crystal & symmetry & functional & largest clamped film e31f [C/m²] \\
\hline
MnCrAsO$_6$ & #102 & ML-r2SCAN+U and HSE06 & 0.173 \\